Estimates for ideal, clean interfaces

estimated r²SCAN+rVV10 run on PtIn2(110) (Fm-3m)/W2C(111) (Pbcn) finished: work of separation (WoS) = 2.9 J/m²
estimated r²SCAN+rVV10 run on Hf5Al3N(10-10) (P63/mcm)/Ge3N4(10-10) (P31c) (remark: this method failed a lab check: work of separation) finished: work of separation (WoS) = 3.7 J/m²
estimated r²SCAN+rVV10 run on film of Os(0001) on Ti2N(101) (remark: this method has passed no lab check, and failed one on pairs that react) finished: interfacial cleavage energy = 4 J/m²
estimated r²SCAN+rVV10 run on AgI(110) (F-43m)/ZnAl2O4(110) (Fd-3m) finished: work of separation (WoS) = 0.5 J/m²
estimated r²SCAN+rVV10 run on Cmcm Hf3AlN(001) on P4/mmm TiAl(001) finished: work of separation (WoS) = 4.1 J/m²
estimated r²SCAN+rVV10 run on Pb(100) (Fm-3m)/LaPd3(110) (Pm-3m) finished: work of separation (WoS) = 2.4 J/m²
estimated r²SCAN+rVV10 run on Ta(100) (Im-3m)/VN(100) (Fm-3m) finished: work of separation (WoS) = 3.6 J/m²
estimated r²SCAN+rVV10 run on TlCl(100) (Pm-3m)/ZnAl2Se4(001) (I-4) finished: work of separation (WoS) = 0.6 J/m²
estimated r²SCAN+rVV10 run on F-43m AlSb(100) on Pa-3 MgSe2(100) finished: work of separation (WoS) = 1 J/m²
estimated r²SCAN+rVV10 run on Pm-3m AuZn(111) on Fm-3m K2Te(111) (remark: this method failed a lab check: work of separation) finished: work of separation (WoS) = 0.6 J/m²
estimated r²SCAN+rVV10 run on Co(110) (Fm-3m)/Pt2Ge(10-11) (P-62m) finished: work of separation (WoS) = 3.6 J/m²
estimated r²SCAN+rVV10 run on Ta2B(101) (I4/mcm)/Bi2O2S(021) (Pnnm) (remark: this method failed a lab check: work of separation) finished: work of separation (WoS) = 3 J/m²
estimated r²SCAN+rVV10 run on Ir(111) (Fm-3m)/Te4O9(0001) (R-3) (remark: this method failed a lab check: work of separation) finished: work of separation (WoS) = 1.3 J/m²
estimated r²SCAN+rVV10 run on Co(100) (Fm-3m)/SiS2(010) (Ibam) (remark: this method failed a lab check: work of separation) finished: work of separation (WoS) = 2 J/m²
estimated r²SCAN+rVV10 run on PdCoO2(01-15) (R-3m)/CuI(0001)B (P63mc) (remark: this method failed a lab check: work of separation) finished: work of separation (WoS) = 1 J/m²
estimated r²SCAN+rVV10 run on Fm-3m Fe3Al(110) on Pm-3m NdB6(111) finished: work of separation (WoS) = 2.7 J/m²
estimated r²SCAN+rVV10 run on film of CuPd(110) on RuO2(101) (remark: this method has passed no lab check, and failed one on pairs that react) finished: interfacial cleavage energy = 1.9 J/m²
estimated r²SCAN+rVV10 run on B6P(10-11) (R-3m)/Cu2O(110) (Pn-3m) finished: work of separation (WoS) = 1.9 J/m²
estimated r²SCAN+rVV10 run on Pd7Se2(001) (P21/c)/LaMg(100) (Pm-3m) finished: work of separation (WoS) = 4.5 J/m²
estimated r²SCAN+rVV10 run on I4/mcm Mo5Si3(110) on P21/m Ta2Se3(10-1) finished: work of separation (WoS) = 1.4 J/m²
estimated r²SCAN+rVV10 run on Fe(110) (Im-3m)/SrTiO3(110) (Pm-3m) (remark: this method failed a lab check: work of separation) finished: work of separation (WoS) = 1.6 J/m²
estimated r²SCAN+rVV10 run on LaCd(110) (Pm-3m)/Sn(110) (I41/amd) finished: work of separation (WoS) = 1.9 J/m²
estimated r²SCAN+rVV10 run on Fm-3m Ni(100) on C2/m In2Ge2O7(010) (remark: this method failed a lab check: work of separation) finished: work of separation (WoS) = 1.7 J/m²
estimated r²SCAN+rVV10 run on LaPt2(110) (Fd-3m)/Ru5Si3(110) (Pbam) finished: work of separation (WoS) = 3.7 J/m²